Task: estimate the ML model of the bands' velocities (r2SCAN, with PBEsol's spin-orbit correction) result for AuHg2 in C2/m.
Answer: Drude plasma frequency calculated with r2SCAN 6.93 eV

Task: estimate the ML-DFT-r2SCAN result for LaRu3Si2 in P6/mmm.
Answer: plasma energy 4.83 eV